These calculated values have been blurred a little, so none is exact

At the approximate hybrid DFT (HSE06) level, the B_Ge-H_i associate in germanium-I (remark: at or just beyond a band edge in HSE06) shows a transition level above valence band (0/-2) of 0.75 eV.

According to approximate hybrid DFT (HSE06), the Bi_Si-C_Si associate in diamond cubic silicon has a transition level above valence band (+1/0) of 0.9 eV.

According to approximate hybrid DFT (HSE06), F on O's site next to Li on Zn's site in InGaZnO4 in P2/m (an ordered alloy) has a transition level below conduction band (+1/0) of 2.23 eV.

According to approximate DFT (r2SCAN), Sb_i diffusion in carbon (C) in No. 227 (diamond-cubic, singly positive, unpaired electrons: 2) (remark: The final single points moved r2SCAN's barrier by +0.16 eV, so it depends on the k-points, or on which electronic state a run finds; If the spin changes on the way, to 0 unpaired electrons, the barrier in r2SCAN could be as low as 5.20 eV; If the spin changes on the way, to 0 unpaired electrons, the barrier in HSE06 could be as low as 5.27 eV) has a migration barrier (in all three dimensions) of 6.11 eV.